Estimates from a network trained on simulations for known or invented materials

Q: What does ML-r²SCAN with HSE06's shift give for amorphous 57.7ZrO2-22.4Al2O3-14.1TeO2-5.8Nb2O5 (mol%) (remark: a learned potential made the glass; this method failed a lab check)?
A: The predicted Tauc gap is 4.37 eV.

Task: estimate the ML-DFT-r2SCAN result for AlGd3MgN2O10Si3 (I4_1/a, No. 88).
Answer: predicted bandgap 3.18 eV

Q: What does ML-r²SCAN+rVV10 give for amorphous 52.9ZrO2-23.5Ta2O5-23.5Al2O3 (mol%) (remark: a learned potential made the glass)?
A: The formation energy E_f is -3.31 eV atom⁻¹.

Q: What does ML-r²SCAN+rVV10 on a learned potential's paths give for migration of the Ag interstitial in Ag4As3Sb (P-43m, No. 215) (path: the easiest)?
A: The migration energy is 0.15 eV.

Q: What does ML-r²SCAN, quasi-harmonic to first order give for NaGd2AuO4 (P212121)?
A: The αV/3 at room temperature (r2SCAN) is 7.9 ppm/°C.

Q: What does ML-r²SCAN+rVV10 give for a-Si31Te56S13 (remark: a learned potential made the glass)?
A: The formation energy E_f is -0.09 eV atom⁻¹.

Task: estimate the ML-DFT-r2SCAN result for amorphous SiO2/HfO2 with a mixed-oxide dipole layer (75% La, 25% Tl) (remark: a learned potential made the glass; this method failed a lab check; the HfO2 is largely crystalline).
Answer: ΔVth -0.785 V

Q: What does ML-r²SCAN+rVV10 give for amorphous Zn36Ge34W30 oxide (remark: a learned potential made the glass)?
A: The formation energy E_f is -1.90 eV atom⁻¹.

Q: What does ML-DFT-HSE06 give for Rb2TlMnCl6 (Pmma)?
A: The predicted bandgap is 0.50 eV.

Task: estimate the ML-r²SCAN+rVV10 result for amorphous Fe68Ta18Hf14 oxide (remark: a learned potential made the glass).
Answer: Young's modulus 104 GPa

Q: What does ML-DFT-r2SCAN give for BrC4Cu6In3Sc2 (P-6m2, No. 187)?
A: The K0 is 96 GPa.

Q: What does ML-DFT-r2SCAN give for a (131)-oriented surface of Al2Bi2Y5 (Cmce, No. 64)?
A: The work function Φ is 3.51 eV.